Estimates for ideal, clean interfaces

compound; method; remark; interfacial work of separation [J/m²]
Mg(0001)/CoO-terminated delafossite-structured PtCoO2(01−11) interface; surrogate r²SCAN+rVV10; this method has passed no lab check, and failed one on pairs that react; 2.48
film of Zr2Si(101) on TiSi2(010) (Cmcm); surrogate r²SCAN+rVV10; -; 3.34
AgMg(110)/K-terminated cubic perovskite-structured KMgF3(001) interface; surrogate r²SCAN+rVV10; this method failed a lab check: a work of adhesion's change between two substrates; 0.32
film of Mo3B2(110) on CaPtO3(001); surrogate r²SCAN+rVV10; this method failed a lab check: work of separation; 2.43
film of MgPd(110) on BaS(100); surrogate r²SCAN+rVV10; this method failed a lab check: work of separation; 0.98
film of TaC(100) on BaAgP(10-10); surrogate r²SCAN+rVV10; this method failed a lab check: work of separation; 0.9
Pm-3m Ti3AlN(100) on F-43m InP(110); surrogate r²SCAN+rVV10; this method failed a lab check: work of separation; 2.05
film of TiIr3(111) on PdCoO2(01-15); surrogate r²SCAN+rVV10; -; 3.13
P6/mmm SrPd5(0001) on Pm-3m VRh3(100); surrogate r²SCAN+rVV10; -; 5.01
film of V2AlC(0001) on cubic CdS(100); surrogate r²SCAN+rVV10; this method failed a lab check: work of separation; 3.05
film of Zr5Te4(110) on Hf3Ge2(111); surrogate r²SCAN+rVV10; -; 1.97
film of TiSe(10-10) on Yb(100); surrogate r²SCAN+rVV10; -; 1.45